ML estimates for possibly hypothetical materials

The (001) surface of Hf2Ga3 (I4/mmm) was studied in ML-DFT (r2SCAN), where its E_vac − E_F equals 4.0 eV.